crystal	method	remark	interface separation energy [J/m^2]
PtSi (111) (MnP type)–Ru (0001) interface	ML-r2SCAN+rVV10	this method failed a lab check	3.85
Rh(111) on Y2SiO5(001) (X2 oxyorthosilicate structure)	ML-r2SCAN+rVV10	this method failed a lab check	1.18
MoO2 (100) (tugarinovite type)–TiAl (101) interface	ML-r2SCAN+rVV10	this method failed a lab check	2.78
Bi(0001) on Y2SiO5(−111) (X2 oxyorthosilicate structure)	ML-r2SCAN+rVV10	this method failed a lab check	0.42
NaTaO3 (010) (orthorhombic perovskite type)–Tl (0001) interface	ML-r2SCAN+rVV10	this method failed a lab check	0.40
Ru-terminated RuSi (111) (caesium chloride type)–Co (0001) interface	ML-r2SCAN+rVV10	this method failed a lab check	3.71
BaO-terminated BaTiO3 (001) (cubic perovskite type)–Pt (111) interface	ML-r2SCAN+rVV10	this method failed a lab check	0.86
Li2O (110) (antifluorite type)–CuAu (101) interface	ML-r2SCAN+rVV10	this method failed a lab check	1.01
Ta-terminated Ta2AlC (0001) (211 MAX type)–Hf (0001) interface	ML-r2SCAN+rVV10	this method failed a lab check	4.59
Li2O (110) (antifluorite type)–Au (001) interface	ML-r2SCAN+rVV10	this method failed a lab check	0.99
BaWO4 (001) (scheelite type)–Tl (0001) interface	ML-r2SCAN+rVV10	this method failed a lab check	0.35
ZrSi2 (001) (C49 type)–NiAl (110) interface	ML-r2SCAN+rVV10	this method failed a lab check	2.68